| formula | functional | remark | interfacial work of separation [J/m2] |
|---|---|---|---|
| P-4m2 InGaP2(001) [zincblende (100)] on Pmmn CrSBr(001) | ML-r2SCAN+rVV10 | this method failed a lab check | 0.27 |
| Ca2Ge (001) with a HoTe (100) overlayer | ML-r2SCAN+rVV10 | this method failed a lab check | 0.86 |